Estimated by a model fitted to DFT

crystal	space group	system	method	remark	result
hafnon (HfSiO4)	-	1NN complex of W substituting for Si with one Sb atom in place of a host Hf atom	ML-predicted HSE06	shallow levels aren't counted	thermodynamic 0/-1 level above the valence band 4.58 eV
β-SiC	-	Au_C-P_Si pair	ML-HSE06	-	binding energy for E_F pinned at the valence band's top 0.13 eV
SiGe	F-43m	interstitial magnesium diffusion, ordered zinc-blende, charge 0	ML-HSE06	-	energy barrier for diffusion (excluding formation) 1.43 eV
monoclinic ZrO2	-	+3 state of As on the O site paired with a O vacancy	ML-predicted r2SCAN	-	migration energy 2.51 eV
hexagonal La2O3	-	Al on La's site next to C on O's site	ML-HSE06	shallow levels aren't counted	transition level above valence band (+2/0) 3.28 eV
MgO	Fm-3m	Na_Mg substitutional defect as a nearest neighbour of the S_O substitutional defect	ML-estimated HSE06	-	stabilization energy of the pair in Na_Mg(0) + S_O(+4) + h⁺ → Na_Mg–S_O(+5) 2.24 eV
diamond cubic Si	Fd-3m	gallium at a silicon site next to selenium replacing a silicon atom	ML-HSE06	-	defect-pair binding energy for Ga_Si(-1) + Se_Si(+1) → Ga_Si–Se_Si(0) 0.99 eV
SiO2	-	Te in interstitial configuration in charge state +2, α-quartz	ML-predicted r2SCAN	-	migration energy 0.58 eV
Hf0.5Zr0.5O2 in hafnia's polar orthorhombic form, with Hf and Zr in alternate (001) planes	-	nearest-neighbour configuration of an interstitial Mn atom and Na substituting for Hf	surrogate HSE06	-	charge-neutral pair binding energy 7.08 eV
monoclinic HfO2	-	Y on Hf's site next to interstitial O	ML-HSE06	-	binding energy in the neutral charge state 1.08 eV
beta-Ga2O3	C2/m	nearest-neighbour pair of interstitial O and a vacant Ga site	ML-HSE06	shallow levels aren't counted	transition level for -2/-3 relative to the VBM 2.91 eV
bulk 2H-WSe2	-	first-neighbour pair formed by the Cu interstitial and B substituting for W	estimated HSE06	-	fixed-charge binding energy (q = 0) 0.81 eV
wurtzite GaN	-	La_Ga substitutional defect and one W atom in place of a host Ga atom on neighbouring sites	estimated HSE06	-	binding energy with pair and constituents neutral 0.3 eV
h-BN	P63/mmc	single Si atom replacing B in the first coordination shell of Fe on the B sublattice	surrogate HSE06	-	binding energy when E_F lies at the conduction band's bottom 0.45 eV
c-indium(III) oxide	-	indium-site molybdenum paired with a vanadium interstitial	ML-HSE06 hybrid DFT	-	pair binding energy for (Mo_In–vanadiumᵢ)[5+] formed from Mo_In[2+] + vanadiumᵢ[3+] (> 0 is attractive) -1.98 eV
cuprite (Cu2O)	-	one C atom in place of a host O atom and an interstitial Cl atom side by side	estimated HSE06	-	binding energy, neutral complex from neutral partners 1.61 eV
InGaZnO4	P2/m	Ge occupying one In site and Sr at a site normally held by Ga side by side, an ordered alloy	estimated HSE06	shallow levels aren't counted	ε(+1/0) referenced to the valence band edge 0.55 eV
θ-Al2O3	-	Mn_i, q = +3	estimated r2SCAN	-	migration enthalpy 0.9 eV
diamond-cubic Ge	-	In atom occupying a Ge site paired with Te in place of one Ge atom	estimated HSE06	-	binding energy (positive if they attract) (In_Ge(-1) + Te_Ge(+2) → In_Ge–Te_Ge(+1)) 0.89 eV
zinc-blende InP	-	missing indium atom next to interstitial fluorine	surrogate HSE06	-	binding energy evaluated at mid-gap 1.08 eV
β-Si3N4	P63/m	Sn_Si-V_Si pair	estimated HSE06	shallow levels aren't counted	-4/-6 level relative to the VBM 5.48 eV
wurtzite AlN	-	nearest-neighbour configuration of the Sc_Al substitutional defect and the Ca_Al substitutional defect	estimated HSE06	-	reaction energy gain for Ca_Al(-1) + Sc_Al(0) → Ca_Al–Sc_Al(-1) -0.04 eV
Si2N2O	Cmc21	Be_Si-Sr_Si complex	ML-HSE06	-	neutral complex dissociation energy 2.68 eV
CuAu-I ordered InGaAs2	P-4m2	Y_Ga-V_In pair, an ordered alloy	surrogate HSE06	shallow levels aren't counted	(-1/-2) level measured from the valence band maximum 0.51 eV